Wherever a method is named below, the value is a machine-learned estimate of what it would give, not a calculation or measurement. Some random noise has been added.

The ML-predicted r2SCAN result for the relaxed work of adhesion of the interface between W(110) and Si-ended FeSi-type CoSi(111) containing a sheet density of 3.0e14 N atoms per cm² (remark: not checked against measurements) is 3.05 J/m².
For Cu(001) on HfO2(110) (polar orthorhombic hafnia structure) with 1.1e15 O atoms per square centimetre between them (remark: this method failed a lab check: a work of adhesion's change between two substrates), we find the ML-predicted r2SCAN+rVV10 relaxed adhesion energy (work per area to split the interface, minimized over which surface keeps the impurity) to be 1.7 J/m².
The table lists the ML-predicted HSE06 binding energy (cost of moving the two defects far apart, all species neutral) for Y on the Al sublattice and one P atom in place of a host O atom on neighbouring sites in Al2O3 (C2/m) as 0.05 eV.
If you need the dopant segregation energy (best interface site relative to the semiconductor interior, negative if the interface is preferred) for interstitial W where VN meets Si(110) (remark: an idealized interface), ML-predicted r2SCAN gives about -1.4 eV.
The ML-predicted HSE06 sequential binding energy (energy with which the preformed neutral cluster holds one further neutral interstitial) for the Cl_i defect held at the vacancy-centred B3V cluster in germanium is 4.6 eV.
Method: ML-predicted r2SCAN; property: dopant segregation energy (positive if the dopant prefers the semiconductor interior to every interface site); structure: the amorphous Ca0.8Ge0.2O1.2/SiGe(001) heterointerface hosting substitutional Sb (remark: an idealized interface; a learned potential made the glass); value: about -0.4 eV.
For the vacancy-dopant cluster In3AsV in germanium, the ML-predicted HSE06 total association energy (energy released when the vacancy and all dopants come together, all species neutral) is about 4.3 eV.
When a pair of adjacent defects in SiGe, ordered as zinc blende (the real alloy is random) comprising an interstitial Pd atom and Mn on the Si sublattice is treated with ML-predicted HSE06, the neutral complex binding energy is 1.4 eV.
The ML-predicted HSE06 pairwise binding energy for the nearest-neighbour pair of N at an interstitial site and Bi on the C sublattice in SiC (F-43m) (remark: all defects neutral) is about 1.87 eV.
At the ML-predicted HSE06 level, the association energy (energy released on pairing, with all species neutral) for the 1NN complex of Au on the Sc sublattice with the Co_Sc substitutional defect in bixbyite Sc2O3 is about 0.2 eV.
The entry for Bi on a host lattice site at the interface that Si(001) forms with TiRh3 (remark: an idealized interface) records the ML-predicted r2SCAN energy of segregation (dopant at the optimal interface site minus dopant in the semiconductor) as about -1.2 eV.
At the ML-predicted r2SCAN level, the dopant segregation energy for an extra Cl atom between lattice sites at the plane of contact between LaOs2 and Si(111) (remark: an idealized interface) is -3.1 eV.
